Estimated by a model fitted to DFT

Within ML-HSE06, the Ge_Zr-Si_Zr pair in monoclinic ZrO2 in P21/c (remark: shallow levels aren't counted) is found to have a -2/-3 ionization level above the VBM of 5.18 eV.

Substitutional Re on the C sublattice diffusing with a C vacancy in charge state 0 in C in Fd-3m (diamond-cubic) was studied in ML-HSE06, where its activation energy for migration equals 7.7 eV.

Within ML-predicted HSE06, the P-on-Al substitution paired with N substituting for O at nearest-neighbour distance in sapphire (Al2O3) (remark: shallow levels aren't counted) is found to have an energy of the -3/-5 transition below the conduction band bottom of 0.22 eV.

P_i in charge state +3 in SiO2 (α-quartz) was studied in surrogate r2SCAN, where its energy barrier for diffusion (excluding formation) equals 1.19 eV.